These calculated values have been blurred a little, so none is exact

{"formula": "monoclinic HfO2", "case": "In-Ti pair (In(Hf)–Ti(Hf))", "xc": "approximate HSE06", "binding energy Eb (positive = bound) for (In(Hf)–Ti(Hf))′ formed from In(Hf)′ + Ti(Hf)^{×} [eV]": 0.35}
{"formula": "diamond-cubic Ge", "case": "Al-C pair (Al(Ge)–C(Ge))", "xc": "approximate HSE06", "binding energy Eb (positive = bound) for Fermi level in the middle of the gap [eV]": 0.59}
{"formula": "monoclinic Ga2O3", "case": "Li-Li pair (Li(Ga)–Li(Ga))", "xc": "approximate HSE06", "remark": "the host may rearrange around Li_Ga–Li_Ga(+2)", "binding energy Eb (positive = bound) for (Li(Ga)–Li(Ga))^{••} formed from Li(Ga)^{•} + Li(Ga)^{•} [eV]": 1.68}
{"formula": "monoclinic O2Zr", "case": "C-Mg pair (C(O)–Mg(Zr))", "xc": "approximate HSE06", "remark": "C_O(+6) may not be converged", "binding energy Eb (positive = bound) for (C(O)–Mg(Zr))^{••••} formed from C(O)^{••••••} + Mg(Zr)′′ [eV]": 3.54}
{"formula": "α-Al2O3", "sg": "R-3c", "case": "Ca on Al's site next to Hf on Al's site", "xc": "approximate HSE06", "binding energy Eb (positive = bound) for (Ca(Al)–Hf(Al))^{••} formed from Ca(Al)^{•} + Hf(Al)^{•} [eV]": 0.06}
{"formula": "4H-SiC", "sg": "P63mc", "case": "B on Si's site next to Cl on C's site", "xc": "approximate HSE06", "binding energy Eb (positive = bound) for neutral defects [eV]": 4.36}
{"formula": "α-quartz O2Si", "case": "B-Zr pair (B(Si)–Zr(Si))", "xc": "approximate HSE06", "remark": "the host may rearrange around B_Si–Zr_Si(+1)", "binding energy Eb (positive = bound) for (B(Si)–Zr(Si))^{•} formed from B(Si)^{•} + Zr(Si)^{×} [eV]": 0.5}
{"formula": "zinc-blende SiGe", "sg": "F-43m", "case": "Sb on Si's site next to Sb on Si's site, an ordered alloy", "xc": "approximate HSE06", "binding energy Eb (positive = bound) for (Sb(Si)–Sb(Si))^{••} formed from Sb(Si)^{•} + Sb(Si)^{•} [eV]": -0.45}
{"formula": "HfO4Zr", "sg": "Pc, #7", "case": "C-vacancy pair (C(O)–Vac(O)), an ordered alloy", "xc": "approximate HSE06", "remark": "the host may rearrange around C_O–v_O(+8); C_O–v_O(+8) may not be converged; the host may rearrange around C_O(+6); C_O(+6) may not be converged", "binding energy Eb (positive = bound) for (C(O)–Vac(O))^{••••••••} formed from C(O)^{••••••} + Vac(O)^{••} [eV]": -0.11}
{"formula": "zinc-blende AsGa", "case": "In-Si pair (In(Ga)–Si(Ga))", "xc": "approximate HSE06", "binding energy Eb (positive = bound) for (In(Ga)–Si(Ga))^{•} formed from In(Ga)^{×} + Si(Ga)^{•} [eV]": -0.12}
{"formula": "diamond cubic Si", "sg": "Fd-3m, #227", "case": "C-H pair (C(Si)–H(i))", "xc": "approximate HSE06", "binding energy Eb (positive = bound) for (C(Si)–H(i))′ formed from C(Si)^{×} + H(i)′ [eV]": 0.56}
{"formula": "InGaZnO4", "sg": "P2/m", "case": "Ga on Zn's site next to N on O's site, an ordered alloy", "xc": "approximate HSE06", "binding energy Eb (positive = bound) for (Ga(Zn)–N(O))^{×} formed from Ga(Zn)^{•} + N(O)′ [eV]": 0.87}
{"formula": "BN", "sg": "F-43m", "case": "C on B's site next to C on N's site", "xc": "approximate HSE06", "binding energy Eb (positive = bound) for (C(B)–C(N))^{×} formed from C(B)^{•} + C(N)′ [eV]": 1.85}
{"formula": "wurtzite AlN", "sg": "P63mc", "case": "Ge on Al's site next to a vacancy of N", "xc": "approximate HSE06", "binding energy Eb (positive = bound) for (Ge(Al)–Vac(N))^{••} formed from Ge(Al)^{•} + Vac(N)^{•} [eV]": -0.39}
{"formula": "wurtzite GaN", "sg": "P63mc, #186", "case": "C-F pair (C(Ga)–F(i))", "xc": "approximate HSE06", "remark": "C_Ga–F_i can rearrange into a lower defect; F_i can rearrange into a lower defect", "binding energy Eb (positive = bound) for neutral defects [eV]": 3.89}
{"formula": "cubic Y2O3", "sg": "Ia-3", "case": "Hf on Y's site next to Si on Y's site", "xc": "approximate HSE06", "binding energy Eb (positive = bound) for (Hf(Y)–Si(Y))^{×} formed from Hf(Y)^{•} + Si(Y)′ [eV]": 1.21}